Predictions of a model fitted to DFT for materials that may not exist (not calculations):

At the ML-r2SCAN meta-GGA level, a pair of Sc_Bi and Bi_Sc antisite defects in BiSc2O5 (C2/c, no. 15) (charge: 0) shows an energy to exchange two nearby atoms of 0.4 eV.
According to ML-r2SCAN+rVV10, MgY (112) (I4mm, no. 107) has a work function of 3.3 eV.
At the ML-GGA-PBEsol level, RbSrY(PO4)2 (P6_4, no. 172) shows a shear modulus of 39 GPa.
According to ML-r2SCAN meta-GGA, the (11-20) surface of TiSb4S8 (P63/mmc) has a surface energy of 0.2 J/m².
At the ML-HSE06 hybrid DFT level, Ca2BiTaO6 (Cmc2_1, no. 36) (remark: without LO-TO splitting) shows a highest zone-center phonon frequency of 872 cm⁻¹.
At the ML-RPBE level, RhGe2 (111) (Fm-3m, no. 225) shows an adsorption energy of H by RPBE of 0.1 eV.
At the ML-r2SCAN meta-GGA level, Ni4Be2Zn2Si (109) (I4mm, no. 107) shows a surface energy of 1.7 J/m².
At the ML-r2SCAN+rVV10 level, a two-layer NbTeI2 slab (remark: this method failed a lab check) shows a work of separation of 0.26 J/m².